These calculated values have been blurred a little, so none is exact

approximate r2SCAN run on quartz-type GeO2, Si atom at an interstitial site, q = +4 (remark: The lowest form's or the saddle's largest moves, in the smaller cell and then in HSE06, add up to over 0.8 Å, so HSE06's value is less sure) finished: migration energy (along [0 0 1]) = 1.72 eV
approximate HSE06 run on Y3Al5O12 (space group Ia-3d), interstitial Fe diffusion, garnet, charge +3, unpaired electrons: 5 finished: migration enthalpy (in all three dimensions) = 0.55 eV
approximate HSE06 run on SrTiO3 (space group I4/mcm), mobile interstitial Na carrying total charge +1, tetragonal finished: migration barrier (in all three dimensions) = 0.62 eV